## Sb2ZnV2O9 (P21/c, No. 14)
ML-r²SCAN+rVV10 results
compression modulus: 51.8 GPa

## melt-quenched amorphous zinc germanium lanthanum oxide (Zn0.89Ge0.07La0.04O1.09)
ML-r²SCAN+rVV10 results
remark: a learned potential made the glass
per-atom formation energy: -1.68 eV per atom

## Mg7V16HgS48 (Cm, No. 8)
ML-r²SCAN+U and HSE06 results
electronic dielectric constant: 7.96

## melt-quenched amorphous As-Sb-Se-Te (30 at.% Sb, 16 at.% Se and 14 at.% Te, balance As)
ML-r²SCAN+D3 results
remark: a learned potential made the glass
ΔE_form: 0.03 eV per atom

## Ho2STe (Pmmn), (001) surface
ML-DFT-r2SCAN results
γ_surf: 0.54 J/m²

## NaGe2Pd2Pt2O (P-1, No. 2)
ML-DFT-r2SCAN results
ωp: 3.51 eV

## melt-quenched amorphous silicon phosphorus strontium oxide (Si0.86P0.1Sr0.04O2.01)
ML-DFT-r2SCAN results
remark: a learned potential made the glass
static dielectric constant: 4.30

## SiV2O6 (P-1), (110) surface, from the bulk band edges
ML-DFT-HSE06 results
VBM depth below vacuum: 7.77 eV

## Ba2CaWO6 (P21/c), O vacancy
ML-DD-RSH-CAM results
remark: further charges may be stable
(0/+) thermodynamic transition level above the valence band edge: 5.02 eV

## Sr2CoTaO6 (Fm-3m), at 300 K
ML-r²SCAN+U results
kL (no isotope scattering): 9.0 W/(m K)

## GaAs0.1875P0.8125/ZnS0.375Se0.625 on AlAs(001)
ML-HSE06 + SOC results
remark: this method failed a lab check
conduction band offset (second layer relative to the first layer): 0.01 eV

## Cu2MoO4 (P-6m2), (10-10) surface
ML-DFT-r2SCAN results
γ_surf: 0.36 J/m²

## CoIn2 on 4H-SiC(0001)
ML-r²SCAN with HSE06 band edges results
remark: this method failed a lab check
ΦBn: 1.21 eV

## elemental boron (P63/mmc, No. 194), vacancy-mediated B self-diffusion, path: the easiest
ML-r²SCAN+rVV10 on a learned potential's paths results
migration energy ΔEm: 1.55 eV

## KInSe2 (I4/mcm)
ML-DD-r²SCANH with spin-orbit coupling results
estimated Eg: 3.16 eV

## AlTe3 (P21/m)
ML-PBEsol + SOC results
intrinsic resistivity at 300 K: 53 μΩ cm

## Hf2SnSe6 (C2/c), (110) surface
ML-DFT-r2SCAN results
γ_surf: 0.21 J/m²

## Sc5Rh2Pd4 (Pbam, No. 55), (010) facet
ML-DFT-r2SCAN results
work function: 3.76 eV

## Sr-doped hcp-Co at 600 K
ML-DFT-r2SCAN results
free energy of grain boundary segregation: -1.86 eV

## In0.375Al0.625Sb/In0.4375Ga0.5625Sb heterojunction on a (001) Al0.625Ga0.375Sb substrate
ML-HSE06 + SOC results
remark: this method failed a lab check
valence band offset (first layer relative to the second layer): -0.28 eV

## film of orthorhombic BaTiO3(100) on rhombohedral Al2O3(0001)
ML-r²SCAN+rVV10 results
remark: this method failed a lab check
work of separation: 2.15 J/m²

## Ta3V9Cr6TcIr (R32, No. 155)
ML-DFT-r2SCAN results
ωp: 3.71 eV

## Mg2Sc3Te2AsS12 (C2)
ML-DFT-r2SCAN results
conduction-band effective mass: 0.81 m₀

## BaAuIn2Si (I4mm)
ML-DFT-r2SCAN results
shear modulus G: 32.7 GPa

## amorphous Zr67Pt33 oxynitride with 80% N
ML-r²SCAN+rVV10 results
remark: a learned potential made the glass
per-atom formation energy: -1.73 eV per atom

## Hf2In (Pnma, No. 62), (101) facet
ML-r²SCAN+rVV10 results
work function: 4.17 eV

## rhombohedral Bi(0001)/tetragonal SnF4(001) stack
ML-r²SCAN+rVV10 with HSE06 band edges results
remark: this method failed a lab check
ΦBn: 0.03 eV

## hexagonal Si3N4(0001)/cubic Ca3BiN(110) heterointerface
ML-r²SCAN+rVV10 with HSE06 band edges results
valence band offset (film relative to the substrate): -2.17 eV

## NiSb/GaAs(001) stack
ML-DFT-r2SCAN results
interface energy E_int: 0.94 J/m²

## WRh3/AlGaN2(0001) stack
ML-r²SCAN with HSE06 band edges results
remark: this method failed a lab check
ΦBn: 2.39 eV

## Y6Ni2Sn (Immm), (112) surface
ML-RPBE results
Ead of H using RPBE: -0.97 eV

## YMn2Ge2 (I4/mmm, No. 139), (103) facet
ML-DFT-r2SCAN results
work function: 3.94 eV